A fitted model's guesses for real and hypothetical materials (not simulated directly).

According to ML-DFT-r2SCAN, Ca1 La2 Ru1 Y1 (space group C2/m, no. 12) has a plasma frequency of 2.2 eV. At the ML-DFT-r2SCAN level, Hf2Fe2Rh2ZnAl (space group P-4m2) shows a plasma frequency of 2.9 eV.